ML estimates

formula & symmetry & system & theory & tensile surface stress averaged over directions [N/m] \\
\hline
WAl5 & R-3c & (01-12) surface & ML-r2SCAN meta-GGA & 1.26 \\